- In2 S5 Zr1 in P-3m1: ML-r2SCAN meta-GGA predicted band gap 1.06 eV
- O24 P6 Sb3 Ti1 (0 1 -1) surface in P-1: ML-r2SCAN meta-GGA surface energy 0.64 J/m2